Estimated by a model fitted to DFT

Zr on the Hf site adjacent to antisite Hf on the O sublattice in monoclinic hafnia (space group P2₁/c) was studied in surrogate HSE06 (remark: shallow levels aren't counted), where its transition level above valence band (-1/-2) equals 5.16 eV.
F on C's site next to Sr on C's site in C (space group Fd-3m) was studied in ML-estimated HSE06 (remark: shallow levels aren't counted), where its transition level above valence band (0/-1) equals 2.27 eV.
Within ML-predicted HSE06, Mg on Ga's site next to Re on Ga's site in zinc-blende GaP (space group F-43m) (remark: shallow levels aren't counted) is found to have a transition level above valence band (+1/0) of 0.7 eV.
A Ni interstitial defect adjacent to a Ni interstitial defect in wurtzite zinc oxide was studied in surrogate HSE06 (remark: shallow levels aren't counted), where its transition level above valence band (+1/0) equals 2.27 eV.
Within ML-HSE06, a F interstitial defect adjacent to S on the O site in tetragonal germania (remark: shallow levels aren't counted) is found to have a transition level above valence band (+3/+1) of 0.98 eV.
Within ML-predicted HSE06, Y on B's site next to Zn on B's site in h-BN (space group P63/mmc) (remark: shallow levels aren't counted) is found to have a transition level above valence band (+2/+1) of 0.15 eV.
Within surrogate HSE06, Nb on the Al site adjacent to F on the O site in α-aluminum oxide (remark: shallow levels aren't counted) is found to have a transition level above valence band (+3/+2) of 3.24 eV.
A vanadium interstitial defect adjacent to F on the O site in alpha-tin monoxide (space group P4/nmm) was studied in ML-predicted HSE06 (remark: shallow levels aren't counted), where its transition level above valence band (+3/+2) equals 0.25 eV.
Mg on Si's site next to interstitial Si in 4H-SiC (space group P63mc) was studied in ML-predicted HSE06 (remark: shallow levels aren't counted), where its transition level above valence band (0/-2) equals 3.11 eV.
Within ML-estimated HSE06, Te on the N site adjacent to O on the N site in β-silicon nitride (remark: shallow levels aren't counted) is found to have a transition level above valence band (+2/0) of 3.06 eV.
A F interstitial defect adjacent to Sr on the Hf site in HZO (space group Pc) (ordered alloy phase) was studied in ML-HSE06 (remark: shallow levels aren't counted), where its transition level above valence band (0/-1) equals 0.95 eV.
Within ML-estimated HSE06, Be on the In site adjacent to Al on the In site in bixbyite indium(III) oxide (space group Ia-3) (remark: shallow levels aren't counted) is found to have a transition level above valence band (+1/0) of 0.99 eV.